Approximate values from a learned model for known or invented materials (not simulated directly)

ML-r2SCAN+rVV10 on a learned potential's paths gives vacancy-mediated Se self-diffusion in Bi₄Li₂Se₇ (P3̄m1) (path: the easiest) a diffusion barrier of 1.1 eV. ML-HSE06 on a learned potential's paths gives Ca migration by the interstitial mechanism in Ca2C3 (Fdd2) (charge: 2, path: the easiest) a diffusion barrier of 0.5 eV. ML-r2SCAN on a learned potential's paths predicts that vacancy-mediated Ca self-diffusion in CuCaSi₂ (P2₁/m) (path: the easiest) has a diffusion barrier of 1.6 eV. ML-r2SCAN on a learned potential's paths predicts that Cu migration by the vacancy mechanism in Cu2Sb4Se16O43 (P21/c) (charge: 2, path: the easiest) has a diffusion barrier of 1.7 eV. ML-r2SCAN on a learned potential's paths predicts that vacancy-mediated C self-diffusion in Nb₂CTeSe (P321) (path: the easiest) has a diffusion barrier of 2.5 eV. ML-r2SCAN+rVV10 on a learned potential's paths gives interstitial Ru diffusion in Ta₃RuS₆ (P6₃22) (ion charge: 2, path: the easiest) a diffusion barrier of 1.3 eV. ML-r2SCAN on a learned potential's paths predicts that vacancy-mediated Ni self-diffusion in Ni₃Ag (P6₃/mmc) (path: the easiest) has a diffusion barrier of 0.9 eV. ML-r2SCAN on a learned potential's paths predicts that interstitial Cd diffusion in cadmium(II) fluoride (P4₂/mnm) (ion charge: 2, path: the easiest) has a diffusion barrier of 0.4 eV. ML-r2SCAN on a learned potential's paths gives As migration by the vacancy mechanism in Al5As3S3 (Pbcm) (charge: 1, path: the easiest) a diffusion barrier of 1.6 eV. ML-r2SCAN on a learned potential's paths gives vacancy-mediated Sr self-diffusion in Ca₅Sr₅Sb₄As₄O₃₀ (P3̄m1) (ion charge: 2, path: the easiest) a diffusion barrier of 2.1 eV. ML-r2SCAN+rVV10 on a learned potential's paths gives interstitial Ga diffusion in gallium(III) phosphide (F4̄3m) (ion charge: 3, path: the easiest) a diffusion barrier of 0.9 eV. ML-r2SCAN on a learned potential's paths predicts that Hg migration by the vacancy mechanism in BeHg7Se8 (F-43m) (charge: 2, path: the easiest) has a diffusion barrier of 0.7 eV. ML-r2SCAN+rVV10 on a learned potential's paths predicts that interstitial N diffusion in ZnNO₂F₃ (P6₃/m) (ion charge: 2, path: the easiest) has a diffusion barrier of 0.8 eV. ML-HSE06 on a learned potential's paths predicts that vacancy-mediated Cu self-diffusion in skinnerite (Cu₃SbS₃) (ion charge: 3, path: the easiest) has a diffusion barrier of 0.5 eV. ML-r2SCAN on a learned potential's paths predicts that vacancy-mediated Si self-diffusion in NbKSi₃O₉ (P6̄c2) (ion charge: 3, path: the easiest) has a diffusion barrier of 2.0 eV. ML-r2SCAN+U on a learned potential's paths predicts that vacancy-mediated Ta self-diffusion in VTa₂Ra₃O₉ (P3̄m1) (ion charge: 2, path: the easiest) has a diffusion barrier of 3.7 eV. ML-HSE06 on a learned potential's paths predicts that vacancy-mediated Sr self-diffusion in Pu₇Sr₂O₁₆ (R3̄) (ion charge: 2, path: the easiest) has a diffusion barrier of 1.8 eV. ML-r2SCAN on a learned potential's paths gives Cd migration by the interstitial mechanism in Zr3Ti3Cd4O16 (P321) (charge: 2, path: the easiest) a diffusion barrier of 0.6 eV. ML-r2SCAN on a learned potential's paths predicts that vacancy-mediated Hg self-diffusion in Ga₂HgO₄ (Fd3̄m) (ion charge: 2, path: the easiest) has a diffusion barrier of 0.7 eV. ML-r2SCAN on a learned potential's paths gives interstitial F diffusion in Ca₂O₂F₅ (Cmmm) (ion charge: -1, path: the easiest) a diffusion barrier of 0.3 eV. ML-HSE06 on a learned potential's paths gives vacancy-mediated O self-diffusion in Pa₂Y₂Sr₃BaO₁₂ (Immm) (ion charge: -2, path: the easiest) a diffusion barrier of 0.7 eV. ML-r2SCAN on a learned potential's paths gives interstitial Sr diffusion in Sr₃SiO (C2/m) (ion charge: 2, path: the easiest) a diffusion barrier of 0.2 eV. ML-HSE06 on a learned potential's paths predicts that interstitial K diffusion in U₂Rb₃KO₈ (P2₁) (ion charge: 1, path: the easiest) has a diffusion barrier of 0.2 eV. ML-r2SCAN on a learned potential's paths predicts that vacancy-mediated O self-diffusion in TiB₃O₆ (P6₃cm) (ion charge: -2, path: the easiest) has a diffusion barrier of 1.2 eV. ML-r2SCAN on a learned potential's paths predicts that Ag migration by the vacancy mechanism in Mg2Ag2SeOF2 (P4mm) (charge: 1, path: the easiest) has a diffusion barrier of 0.0 eV. ML-r2SCAN on a learned potential's paths predicts that vacancy-mediated Rh self-diffusion in ZnRh₂ (I4/mcm) (path: the easiest) has a diffusion barrier of 1.6 eV. ML-HSE06 on a learned potential's paths gives vacancy-mediated K self-diffusion in BiKF₄ (P4/mmm) (ion charge: 2, path: the easiest) a diffusion barrier of 0.7 eV. ML-r2SCAN on a learned potential's paths predicts that interstitial Co diffusion in zinc-blende cobalt mononitride (ion charge: 3, path: the easiest) has a diffusion barrier of 1.0 eV. ML-r2SCAN on a learned potential's paths gives vacancy-mediated Co self-diffusion in Pd₃Co₇Fe₂Al₂₀ (Cm) (path: the easiest) a diffusion barrier of 2.2 eV. ML-r2SCAN on a learned potential's paths predicts that interstitial Y diffusion in Fe₂Ta₂Y₂Si₃B (P3̄m1) (path: the easiest) has a diffusion barrier of 1.2 eV. ML-r2SCAN+rVV10 on a learned potential's paths predicts that interstitial K diffusion in K₂O₃ (Cmc2₁) (ion charge: 1, path: the easiest) has a diffusion barrier of 0.2 eV.